Q: What does ML-r2SCAN+rVV10 with HSE06 band edges give for the Te vacancy in cubic BaTe (Fm-3m) (remark: further charges may be stable)?
A: The (+/0) charge transition level above the VBM is 2.22 eV.

Task: estimate the ML-HSE06 result for the Mg_Ga defect in tetragonal GaNaTe2 (I-42d) (remark: further charges may be stable).
Answer: (+/0) charge transition level above the VBM 0.17 eV

Q: What does ML-r2SCAN with HSE06 band edges give for an Er-for-Sr substitution in monoclinic ordered SrZr$_{0.5}$Ti$_{0.5}$As$_{2}$ (P2$_{1}$) (remark: further charges may be stable; 4f levels left out)?
A: The (+/0) charge transition level above the VBM is 0.61 eV.

Task: estimate the ML-DD-RSH-CAM result for a Li-for-Mg substitution in cubic ordered MgS$_{0.5}$Se$_{0.5}$ (Fm-3m) (remark: further charges may be stable).
Answer: (+/0) charge transition level above the VBM 0.11 eV